Values estimated by a neural network for possibly hypothetical materials

We ran ML-r2SCAN on WAu6O12 [#1] and found that its mean lattice thermal conductivity with one isotope of each element at 300 K by the Boltzmann equation in r2SCAN is 5.5 W/(m K).
We ran ML-r2SCAN on a-TeTiOx (Te:Ti = 79:21) (remark: a learned potential made the glass) and found that its static dielectric constant is 24.2.
When the (101) surface of Ba9Mo5Au3N12 [I-4] is calculated with ML-r2SCAN, the work function is 2.13 eV.
We ran ML-r2SCAN on the dilute limit of Sr doping in platinum and found that its heat of solution from its element is -0.43 eV.
When a (110)-oriented surface of Mn5Te6 [#12] is calculated with ML-r2SCAN, the work function is 4.98 eV.
When an YN(100)/CsHgF3(100) junction is calculated with ML-r2SCAN+rVV10 (remark: this method failed a lab check), the work of separation is 2.05 J/m².
We ran ML-r2SCAN on Pd8Ge2As [#12] and found that its bulk modulus is 157 GPa.
When Cmcm BaCu4S3(011) on Pnma Co2Si(101) is calculated with ML-r2SCAN+rVV10 (remark: this method failed a lab check), the work of separation is 2.23 J/m².
We ran ML-r2SCAN+rVV10 with HSE06 band edges on Te3SeO8(001) covered by Si(100) and found that its valence offset (film less substrate) is 2.19 eV.
We ran ML-PBEsol + SOC on Pt2Ge [#139] and found that its phonon-limited resistivity at 300 K is 6.2 μΩ cm.
We ran ML-r2SCAN on Nb2CBi2 [#164] and found that its bulk modulus is 47.2 GPa.
When the Am_Ba–Ba_Am double antisite in AmPdBa2O6 [#225] (charge: 0) is calculated with ML-r2SCAN, the energy to exchange two nearby atoms is 3.04 eV.
We ran ML-r2SCAN+rVV10 with HSE06 band edges on P42/mnm SnO2(100) on R-3 ZnPtF6(01-12) and found that its valence offset (film less substrate) is -0.01 eV.
We ran ML-r2SCAN on Zn4Ba3 [#63] and found that its plasma frequency is 2.36 eV.
When the Ac_Si–Si_Ac double antisite in Ac14AlSi14PtAu7 [#119] (charge: 0) is calculated with ML-r2SCAN, the energy to exchange two nearby atoms is 3.20 eV.
When a Ti3Al(0001)/SrCO3(101) junction is calculated with ML-r2SCAN+rVV10 (remark: this method failed a lab check), the work of separation is 1.04 J/m².
We ran ML-r2SCAN+rVV10 on amorphous lanthanum zirconium oxynitride (La0.6Zr0.4O0.648N0.702) (remark: a learned potential made the glass) and found that its Young's modulus is 88 GPa.
We ran ML-r2SCAN on Fe0.67B0.31Nb0.02 amorphous alloy (remark: a learned potential made the glass; the modulus is about 15% above a fully relaxed glass's) and found that its Young's modulus is 206 GPa.
When amorphous As71Mg29 oxynitride with 8% N is calculated with ML-r2SCAN (remark: a learned potential made the glass), the formation energy is -2.05 eV/atom.
We ran ML-r2SCAN+rVV10 with HSE06 band edges on CsS(010) covered by CaF2(111) and found that its valence offset (film less substrate) is -5.29 eV.
We ran an ML model of a learned potential on amorphous Si16Sb5Se62S17 and found that its density is 3.41 g/cm³.
We ran ML-r2SCAN on ZnMnSr2SeO8 [#1] and found that its electronic permittivity is 4.28.
When Mo2HgO6F2 [#146] is calculated with ML-HSE06, the predicted band gap is 4.08 eV.
We ran ML-r2SCAN+rVV10 on O6H4CdN4S2 [#11] and found that its electron effective mass is 1.63 electron masses.
We ran an ML model of the study of adsorption in HSE06+D4 (starting from r2SCAN+rVV10's structures) on the (041) surface of Ca5Al2As6 [Pbam] and found that its adsorption energy of H by HSE06+D4 is -0.66 eV.
When Cu2YSi2 [#129] is calculated with ML-r2SCAN, the phonon-limited resistivity at 300 K is 13.4 μΩ cm.
When a (001)-oriented surface of Zn3NiSb2N6 [#4] is calculated with ML-r2SCAN, the adsorption energy of Cl by r2SCAN is -0.36 eV.
We ran ML-r2SCAN on Ag4CuAl3Sc3 [#189] and found that its plasma frequency is 3.61 eV.
We ran ML-r2SCAN+rVV10 with HSE06 band edges on monolayer WSe2 on 1T-TaS2 (remark: this method failed a lab check) and found that its electron barrier is 1.54 eV.
When K4In2Sn7Br22 [P2/m] is calculated with ML-r2SCAN+rVV10, the predicted band gap is 2.09 eV.
When a (100)-oriented surface of Pd4La3Ca [#229] is calculated with ML-r2SCAN, the work function is 3.43 eV.
We ran ML-r2SCAN on a (001)-oriented surface of Au4Pd4Ga [#25] and found that its work function is 5.07 eV.